Cs(ReO$_3$)$_2$ [Fd$\bar{3}$m] / ML-estimated in-plane lattice constant / 9.6 Å
CsCdCO$_3$F [P$\bar{6}$m2] / ML-estimated in-plane lattice constant / 4.98 Å
Ca$_2$Fe$_{12}$As$_7$ [P$\bar{6}$] / ML-estimated in-plane lattice constant / 6.3 Å